Crystal	Space group	System	Functional	Remark	Result
TeSe	P1, #1	substitutional oxygen on the selenium site (OSe), in the growth environment that most promotes this defect	ML-r2SCAN+rVV10 with HSE06 band edges	further charges may be stable	formation energy with Fermi level in mid gap 1.18 eV
ordered AlSb0.875P0.125	F-43m, #216	substitutional tin on the antimony site (SnSb), in the growth environment that most promotes this defect	ML-r2SCAN with HSE06 band edges	further charges may be stable	formation energy with Fermi level in mid gap 0.50 eV
CaCd3O4	Cmmm, #65	calcium-on-cadmium antisite (CaCd), in the growth environment that most promotes this defect	ML-r2SCAN with HSE06 band edges	further charges may be stable	formation energy with Fermi level in mid gap -0.03 eV
Cd2ZnSe3	Imm2, #44	substitutional platinum on the zinc site (PtZn), in the growth environment that most promotes this defect	ML-r2SCAN+rVV10 with HSE06 band edges	further charges may be stable	formation energy with Fermi level in mid gap 1.85 eV
C12H17N4O6P	Pmn21, #31	nitrogen-site vacancy (VN), in the growth environment that most promotes this defect	ML-r2SCAN with HSE06 band edges	further charges may be stable	formation energy with Fermi level in mid gap 1.89 eV
ZnIn2SnO6	R3, #146	substitutional aluminum on the tin site (AlSn)	an ML model of the study of a defect (r2SCAN, against HSE06's band edges)	further charges may be stable	defect's formation energy in mid-gap, under the growth that favours it 1.72 eV
CaZn2As2	P-3m1	Ca vacancy, in the growth that favours it most	ML-r2SCAN+rVV10 with HSE06 band edges	further charges may be stable	formation energy with Fermi level in mid gap -0.22 eV
ScSi3N5	Pbca, #61	interstitial hydrogen (H_i), in the growth environment that most promotes this defect	ML-r2SCAN with HSE06 band edges	further charges may be stable	formation energy with Fermi level in mid gap 1.13 eV